Machine-learning estimates, not calculations

{"formula": "Fd-3m LaNi2(100) on P4/mmm Ca3BN3(110)", "xc": "surrogate r2SCAN+rVV10", "remark": "this method failed a lab check: work of separation", "interfacial work of separation [J/m^2]": 1.63}
{"formula": "cubic ZrRu(111) with a tetragonal Zr2Ni(101) overlayer", "xc": "surrogate r2SCAN+rVV10", "interfacial work of separation [J/m^2]": 4.56}